Formula & Theory & Remark & Result \\
\hline
amorphous Ga72Ta28 oxide & ML-DFT (r2SCAN) & a learned potential made the glass & estimated band gap Eg including band-tail states 3.63 eV \\
amorphous Si20Se54S26 & ML-hybrid DFT (HSE06) & a learned potential made the glass & estimated band gap excluding tail states 2.79 eV \\
melt-quenched amorphous silicon-antimony-tellurium-sulfur (18 at.% Si, 24 at.% Sb, 15 at.% Te and 43 at.% S) & ML-hybrid DFT (HSE06) & a learned potential made the glass & estimated band gap excluding tail states 2.18 eV \\
melt-quenched amorphous Sr22.5Al22.1Y2.3O40.9N12.2 & ML-DFT (r2SCAN) & a learned potential made the glass & estimated band gap Eg including band-tail states 2.45 eV \\
amorphous Al38Mg34Nd21Y7 oxide & ML-hybrid DFT (HSE06) & a learned potential made the glass & estimated band gap Eg including band-tail states 4.94 eV \\
amorphous Y38Ta36Si26 oxynitride with 35% N & ML-DFT (r2SCAN) & a learned potential made the glass & estimated band gap Eg including band-tail states 2.90 eV \\
melt-quenched amorphous Si26Sc8.2La1.4O60.6N3.9 & ML-DFT (r2SCAN) & a learned potential made the glass & estimated band gap Eg including band-tail states 3.80 eV \\
melt-quenched amorphous Sc-Ca-O (cation ratio Sc:Ca = 53:47) & ML-hybrid DFT (HSE06) & a learned potential made the glass & estimated band gap Eg including band-tail states 4.72 eV \\
melt-quenched amorphous Al-Sc-Ta-O (cation ratio Al:Sc:Ta = 67:26:7) & ML-DFT (r2SCAN) & a learned potential made the glass & estimated band gap Eg including band-tail states 4.08 eV \\
amorphous Al56Sb44 oxynitride with 8% N & ML-DFT (r2SCAN) & a learned potential made the glass & estimated band gap Eg including band-tail states 2.70 eV \\
melt-quenched amorphous germanium-arsenic-antimony-tellurium-selenium (6 at.% Ge, 33 at.% As, 15 at.% Sb, 20 at.% Te and 26 at.% Se) & ML-hybrid DFT (HSE06) & a learned potential made the glass & estimated band gap excluding tail states 1.64 eV \\
melt-quenched amorphous germanium-arsenic-tellurium-selenium (10 at.% Ge, 30 at.% As, 8 at.% Te and 52 at.% Se) & ML-hybrid DFT (HSE06) & a learned potential made the glass & estimated band gap excluding tail states 2.11 eV \\
melt-quenched amorphous Si-Mg-Ti-O (cation ratio Si:Mg:Ti = 67:24:9) & ML-hybrid DFT (HSE06) & a learned potential made the glass & estimated band gap Eg including band-tail states 4.53 eV \\
melt-quenched amorphous Si30.6Al6.3O48N15.1 & ML-hybrid DFT (HSE06) & a learned potential made the glass & estimated band gap Eg including band-tail states 4.97 eV \\
melt-quenched amorphous arsenic-antimony-selenium (21 at.% As, 12 at.% Sb and 67 at.% Se) & ML-r2SCAN+D3 & a learned potential made the glass & estimated band gap excluding tail states 1.44 eV \\
amorphous Sb24S15Ge5Se56 & ML-hybrid DFT (HSE06) & a learned potential made the glass & estimated band gap excluding tail states 1.88 eV \\
amorphous Sb88Al8Mg4 oxide & ML-DFT (r2SCAN) & a learned potential made the glass & estimated band gap Eg including band-tail states 2.41 eV \\
melt-quenched amorphous Si-Mg-Sr-O-N (cation ratio Si:Mg:Sr = 47:32:21, N/(N+O) = 0.21) & ML-hybrid DFT (HSE06) & a learned potential made the glass & estimated band gap Eg including band-tail states 4.17 eV \\
melt-quenched amorphous gallium-antimony-tellurium-selenium-sulfur (13 at.% Ga, 31 at.% Sb, 38 at.% Te, 8 at.% Se and 10 at.% S) & ML-r2SCAN+D3 & a learned potential made the glass & estimated band gap excluding tail states 1.20 eV \\
melt-quenched amorphous gallium-arsenic-antimony-tellurium-selenium (12 at.% Ga, 10 at.% As, 41 at.% Sb, 7 at.% Te and 30 at.% Se) & ML-hybrid DFT (HSE06) & a learned potential made the glass & estimated band gap excluding tail states 1.48 eV \\
melt-quenched amorphous Ti-La-Si-O (cation ratio Ti:La:Si = 47:34:19) & ML-DFT (r2SCAN) & a learned potential made the glass & estimated band gap Eg including band-tail states 3.34 eV \\
amorphous As76Al24 oxynitride with 38% N & ML-hybrid DFT (HSE06) & a learned potential made the glass & estimated band gap Eg including band-tail states 3.40 eV \\
melt-quenched amorphous (Ge0.94Ti0.06)O2 & ML-DFT (r2SCAN) & a learned potential made the glass & estimated band gap Eg including band-tail states 3.80 eV \\
amorphous gallium-antimony (79 at.% Ga and 21 at.% Sb) & ML-r2SCAN+D3 & a learned potential made the glass & estimated band gap excluding tail states 1.45 eV \\
melt-quenched amorphous germanium-arsenic-antimony-selenium-sulfur (12 at.% Ge, 21 at.% As, 16 at.% Sb, 19 at.% Se and 32 at.% S) & ML-hybrid DFT (HSE06) & a learned potential made the glass & estimated band gap excluding tail states 2.22 eV \\
amorphous S56Mg24Sc20 oxynitride with 21% N & ML-DFT (r2SCAN) & a learned potential made the glass & estimated band gap Eg including band-tail states 3.16 eV \\
melt-quenched amorphous gallium-sulfur (24 at.% Ga and 76 at.% S) & ML-r2SCAN+D3 & a learned potential made the glass & estimated band gap excluding tail states 1.69 eV \\
melt-quenched amorphous Ta17.5Al8.4Y7.7O63N3.3 & ML-DFT (r2SCAN) & a learned potential made the glass & estimated band gap Eg including band-tail states 3.53 eV \\
amorphous Si60Sc40 oxide & ML-DFT (r2SCAN) & a learned potential made the glass & estimated band gap Eg including band-tail states 4.31 eV \\
melt-quenched amorphous Si-Mg-Al-O (cation ratio Si:Mg:Al = 45:38:17) & ML-DFT (r2SCAN) & a learned potential made the glass & estimated band gap Eg including band-tail states 4.26 eV \\
amorphous Ti67As33 oxide & ML-hybrid DFT (HSE06) & a learned potential made the glass & estimated band gap Eg including band-tail states 4.00 eV \\
melt-quenched amorphous silicon-tellurium-selenium (23 at.% Si, 58 at.% Te and 19 at.% Se) & ML-r2SCAN+D3 & a learned potential made the glass & estimated band gap excluding tail states 1.31 eV \\